# Neural-network predictions for known or invented materials (not simulated directly)

| formula | symmetry | functional | predicted E_gap [eV] |
|---|---|---|---|
| cesium tetrafluoroaluminate (CsAlF4) | Pnma, No. 62 | ML-hybrid DFT (HSE06) | 9.38 |
| Cs3PaSe8 | I-42m, No. 121 | ML-hybrid DFT (HSE06) | 2.23 |
| Zn3As2S8 | C2, No. 5 | an ML model of an optimally tuned hybrid with spin-orbit coupling | 3.15 |
| cadmium titanate (CdTiO3) | C2/m, No. 12 | ML-HSEsol | 4.28 |
| K5Mg2(CO3)2(PO4)2 | Pm, No. 6 | ML-hybrid DFT (HSE06) | 2.10 |
| BeGeS2Cl2 | I4_1/a, No. 88 | ML-hybrid DFT (HSE06) | 4.04 |
| CaNi2Al4 | Pnma, No. 62 | ML-hybrid DFT (HSE06) | 0.00 |
| Cd2MnAuTe2 | P-6m2, No. 187 | ML-hybrid DFT (HSE06) | 0.00 |
| NbSnO4 | Pbcn | ML-hybrid DFT (HSE06) | 2.54 |
| C10H9N3I2S | P-1, No. 2 | ML-hybrid DFT (HSE06) | 2.82 |
| Y3CoGe3Ru2Au2 | I4_1/amd, No. 141 | ML-hybrid DFT (HSE06) | 0.00 |
| AgZn2AlS4 | I-42m, No. 121 | ML-G0W0 with spin-orbit coupling | 3.41 |
| LaNiSbO6 | P-31c, No. 163 | ML-hybrid DFT (HSE06) | 3.25 |
| Ce3Al4Cr3Fe2O19 | Pbcm, No. 57 | ML-hybrid DFT (HSE06) | 1.80 |
| ordered W0.3125Mo0.6875 | Pm, No. 6 | ML-hybrid DFT (HSE06) | 0.00 |
| sodium hexafluorohafnate (Na2HfF6) | P-3m1, No. 164 | ML-hybrid DFT (HSE06) | 9.32 |
| Li4Sc2O5 | Cmmm | ML-HSEsol | 5.24 |
| BTi2AsO8 | I-42d | ML-hybrid DFT (HSE06) | 3.79 |
| ordered ZnSn0.5Ge0.5P2 | Pmn2_1, No. 31 | ML-hybrid DFT (HSE06) | 1.55 |
| Y2TiTe3O12 | Pnna, No. 52 | ML-hybrid DFT (HSE06) | 3.87 |
| Tl4SnSe3 | I4/mcm | ML-hybrid DFT (HSE06) | 0.10 |
| Ba4Ra2Cd3As6 | C2/m, No. 12 | ML-hybrid DFT (HSE06) | 1.06 |
| Ta3PtC | Cmcm | ML-hybrid DFT (HSE06) | 0.00 |
| K2Be2S3 | P321, No. 150 | ML-hybrid DFT (HSE06) | 4.09 |